| Crystal | Space group | Theory | Plasma frequency [eV] |
|---|---|---|---|
| Mg3AgZn | Fmmm | ML-r²SCAN | 6.70 |